Properties predicted by machine learning for materials that may not exist (not first-principles results).

Compound & Space group & System & Method & Formation energy [eV] \\
\hline
CaCu$_{3}$Zr$_{4}$O$_{12}$ & Im$\bar{3}$, no. 204 & $\mathrm{V_{Zr}}$[0] defect, Zr-rich chemical potentials & ML-r²SCAN+U & 14.62 \\
Ag$_{6}$SnHg$_{3}$Ge$_{2}$S$_{12}$ & I$\bar{4}$, no. 82 & $\mathrm{V_{Sn}}$[0] defect, Sn-rich chemical potentials & ML-r2SCAN & 3.59 \\